Surrogate-model predictions

| Formula | Method | Ideal work of separation (W_sep) [J m⁻²] |
|---|---|---|
| α-B6O(0001)/hexagonal LaBr3(10-10) stack | ML-r2SCAN+rVV10 | 0.48 |